Estimates, from a fitted model

For each compound: ML-estimated fundamental gap [eV]; ML-estimated Young modulus [GPa]; ML-estimated melting point [K]; ML-estimated indentation hardness [GPa]; ML-estimated shear modulus [gigapascals]
Al₄Cu₂Sb₃Te₉S = 0.89 43.7 942 1.7 16.9
Ba₄La₀.₂₅Nd₀.₇₅Mn₃O₁₂ = 1.87 131 1883 6.5 52
Li₄PN₃ = 4.24 151 1359 6.2 64
GdY(SbO4)2 = 4.13 156 1983 6.5 61
CsTe₀.₀₄H₃Se₁.₉₆O₆ = 4.62 25.3 578 1.7 9.7
Rb₄Pb₇Se₃I₁₂ = 1.78 20.3 776 0.48 8.0
CrOF (Pmmn) = 3.26 162 1815 10 66
scandium yttrium nitride Sc₀.₃Y₀.₇N = 1.48 325 2835 16 137
Na₀.₈Sr₂MnAg₁.₀₆S₂O₂ = 1.76 89 1500 2.9 35.5
BeCa2P2 = 1.82 95 1669 5.6 39.2
KHg4In5Te12 = 1.01 30.8 871 1.1 11.9
KNa2LuZnS4 = 3.24 51 1336 2.1 19.8
Na₇PN₄ = 2.07 72 1037 3.6 29.4
cubic Rb₂ZrI₄Br₂ (Fm3̄m) = 2.24 16.9 927 0.73 6.7
CsPSe₂ = 2.05 17.4 741 0.8 6.7
K₂Mo₂S₂O₁₁ = 3.44 36.7 800 2.4 14.3
silver iridium oxide AgIrO₂ = 1.70 109 1617 5.7 41.2
KZn₄(InO₃)₃ = 2.75 126 1829 6.1 46.8
tetragonal terbium silver selenide TbAg₉Se₆ (I4/mcm) = 0.78 42.0 1208 0.8 15.8
calcium manganese cobalt selenide Ca₂MnCo₄Se₉ = 0.45 69 1176 3.1 27.0
Sr3Ga10Te2Se16 = 2.47 52 1228 3.4 19.8
aluminum gallium oxide Al₁.₃₉Ga₀.₆₁O₃ = 7.17 338 2040 19 126
Sb2SnPbSe6 = 0.86 41.1 877 0.8 16.7
KZnB5O9 = 4.79 68 1102 7.5 27.5